Machine-learning estimates, not calculations

{"compound": "P6̄m2 NbN(101̄0)/P4/mmm FeNi(001)", "method": "estimated r²SCAN+rVV10", "work of separation [J/m²]": 3.7}
{"compound": "Pb(001) on top of NbO(110)", "method": "estimated r²SCAN+rVV10", "remark": "this method has passed no lab check, and failed one on pairs that react", "work of separation [J/m²]": 1.8}
{"compound": "P6/mmm BaAg₅(101̄0)/Fm3̄m Au(111)", "method": "estimated r²SCAN+rVV10", "work of separation [J/m²]": 2}
{"compound": "Zn(0001) on Sr-ended SrSnO3(010) (orthorhombic perovskite structure)", "method": "estimated r²SCAN+rVV10", "remark": "this method failed a lab check: a work of adhesion's change between two substrates", "work of separation [J/m²]": 0.9}
{"compound": "Im-3m Mo(110) on R-3m KErTe2(11-20)", "method": "estimated r²SCAN+rVV10", "remark": "this method failed a lab check: work of separation", "work of separation [J/m²]": 1.6}
{"compound": "P6₃mc GaN(101̄0)/R3̄m GaGeTe(0001)", "method": "estimated r²SCAN+rVV10", "work of separation [J/m²]": 0.4}
{"compound": "Na(110) on top of BiOCl(001)", "method": "estimated r²SCAN+rVV10", "remark": "this method failed a lab check: a work of adhesion's change between two substrates", "work of separation [J/m²]": 0.6}
{"compound": "P6₃/mmc Ti₃AlC₂(0001)/Pm3̄m HfRu(110)", "method": "estimated r²SCAN+rVV10", "work of separation [J/m²]": 4.3}
{"compound": "I4/mmm OsAl₂(001)/R3̄m CaCN₂(112̄0)", "method": "estimated r²SCAN+rVV10", "work of separation [J/m²]": 1.2}
{"compound": "C2/m CuAl(112̄)/R3m MoS₂(0001)", "method": "estimated r²SCAN+rVV10", "remark": "this method failed a lab check: work of separation", "work of separation [J/m²]": 0.6}
{"compound": "P4₂/mnm IrO₂(110)/Pm3̄m Ti₃AlN(100)", "method": "estimated r²SCAN+rVV10", "work of separation [J/m²]": 4.7}
{"compound": "P63/mmc NiAs(10-11) on P6/mmm VB2(10-11)", "method": "estimated r²SCAN+rVV10", "work of separation [J/m²]": 2.7}
{"compound": "P6₃/mmc Hf(101̄1)/I4₁/amd YPO₄(110)", "method": "estimated r²SCAN+rVV10", "remark": "this method failed a lab check: work of separation", "work of separation [J/m²]": 1.6}
{"compound": "Cmcm SrSn(111)/I4₁md NbP(001)", "method": "estimated r²SCAN+rVV10", "work of separation [J/m²]": 2.6}
{"compound": "C2/c Cu₆Sn₅(100)/Pm3̄m KTaO₃(110)", "method": "estimated r²SCAN+rVV10", "remark": "this method failed a lab check: work of separation", "work of separation [J/m²]": 0.8}
{"compound": "R3̄m NaInSe₂(101̄4)/P4mm PbTiO₃(100)", "method": "estimated r²SCAN+rVV10", "work of separation [J/m²]": 1.1}
{"compound": "P4/mbm Mo3B2(100) on P63/mmc Mg(0001)", "method": "estimated r²SCAN+rVV10", "work of separation [J/m²]": 2.9}
{"compound": "Fm-3m Pt(100) on Pmmn TaNi3(010)", "method": "estimated r²SCAN+rVV10", "work of separation [J/m²]": 5.3}
{"compound": "Fm-3m LuS(100) on P-43m Cu3VS4(100)", "method": "estimated r²SCAN+rVV10", "remark": "this method failed a lab check: work of separation", "work of separation [J/m²]": 1.4}
{"compound": "P63/mmc Cr2AlC(10-10) on Fm-3m TbAs(100)", "method": "estimated r²SCAN+rVV10", "work of separation [J/m²]": 1.4}
{"compound": "Cmcm YGe₃(010)/Fm3̄m NiSi₂(111)", "method": "estimated r²SCAN+rVV10", "work of separation [J/m²]": 2.4}
{"compound": "Pm3̄m Ti₃InN(100)/P6/mmm HfB₂(0001)", "method": "estimated r²SCAN+rVV10", "work of separation [J/m²]": 4.8}
{"compound": "C2/c Li₃TaO₄(001)/Fm3̄m Ba₂MgWO₆(100)", "method": "estimated r²SCAN+rVV10", "work of separation [J/m²]": 2.3}
{"compound": "Sr(001) on top of Ni₂B(112)", "method": "estimated r²SCAN+rVV10", "remark": "this method has passed no lab check, and failed one on pairs that react", "work of separation [J/m²]": 2.4}